ML estimates for possibly hypothetical materials (not simulated directly):

Mg2SiGa (P63/mmc, hexagonal) by ML-r2SCAN => ε2^inter(1 eV) 9.7
La3Rh2Mg2Si4 (Immm, orthorhombic) by ML-r2SCAN => ε2^inter(1 eV) 25.2
BaAg2Al2 (C2/c, monoclinic) by ML-r2SCAN => ε2^inter(1 eV) 28.2
Ba9Sr2In2As3Au9 (I4/mmm, tetragonal) by ML-r2SCAN => ε2^inter(1 eV) 14.6
CaHf2Ga2N4 (Cmme, orthorhombic) by ML-r2SCAN => ε2^inter(1 eV) 9.4
La2AuAl (P21/m, monoclinic) by ML-r2SCAN => ε2^inter(1 eV) 39.2
Sc11Si2Sn6Ir2Au6 (P4mm, tetragonal) by ML-r2SCAN => ε2^inter(1 eV) 28.0
Hf4PtSi5 (Cm, monoclinic) by ML-r2SCAN => ε2^inter(1 eV) 40.8
Sc2Pt9B6 (P6/mmm) by ML-r2SCAN => ε2^inter(1 eV) 26.2
Y3Fe9S2 (Immm, orthorhombic) by ML-r2SCAN => ε2^inter(1 eV) 33.1
NiMn2Zn8 (Immm, orthorhombic) by ML-r2SCAN => ε2^inter(1 eV) 37.0
ScInSi (Cmcm) by ML-r2SCAN => ε2^inter(1 eV) 35.0
Zn6FeAg2Pt2Au (P-4, tetragonal) by ML-r2SCAN => ε2^inter(1 eV) 43.8
Ag4BiTe5 (I4/m) by ML-r²SCAN+rVV10 => ε2^inter(1 eV) 29.3
Ba2Ag3In2 (Cmcm, orthorhombic) by ML-r2SCAN => ε2^inter(1 eV) 29.9
Y3Ni2Mg9 (Immm, orthorhombic) by ML-r2SCAN => ε2^inter(1 eV) 33.7
ordered YTe0.5Se0.5 (R-3m, rhombohedral) by ML-r²SCAN+rVV10 => ε2^inter(1 eV) 19.5
Y3Mg3In2 (P-62m, hexagonal) by ML-r2SCAN => ε2^inter(1 eV) 30.6
Sr3Rh4As4 (Immm) by ML-r2SCAN => ε2^inter(1 eV) 26.2
Ti2ScHf2B6 (Cmmm, orthorhombic) by ML-r2SCAN => ε2^inter(1 eV) 19.8
Sn3AsTe4 (I4/mmm, tetragonal) by ML-r²SCAN+rVV10 => ε2^inter(1 eV) 57
SrAg3Sn6P2 (Pmmn, orthorhombic) by ML-r2SCAN => ε2^inter(1 eV) 34.3
RuCuSn4 (I4/mcm) by ML-r2SCAN => ε2^inter(1 eV) 24.6
Y5Sc5Zn4Si4 (C2/m) by ML-r2SCAN => ε2^inter(1 eV) 29.7
CoNi4Be8 (P2/m, monoclinic) by ML-r2SCAN => ε2^inter(1 eV) 34.8
WIr2 (Pnma, orthorhombic) by ML-r2SCAN => ε2^inter(1 eV) 42.5
YIrO4 (Cmmm, orthorhombic) by ML-r2SCAN => ε2^inter(1 eV) 4.36
Y2ScAu3 (P4/mmm, tetragonal) by ML-r2SCAN => ε2^inter(1 eV) 20.1
Ni3In2Ge (P6/mmm, hexagonal) by ML-r2SCAN => ε2^inter(1 eV) 30.5
Y6Bi2SiSe3 (C2/m) by ML-r²SCAN+rVV10 => ε2^inter(1 eV) 3.18
Y3Zn3Cu2 (Cmcm, orthorhombic) by ML-r2SCAN => ε2^inter(1 eV) 43.0
Ti6In5Ga (Cmmm, orthorhombic) by ML-r2SCAN => ε2^inter(1 eV) 24.5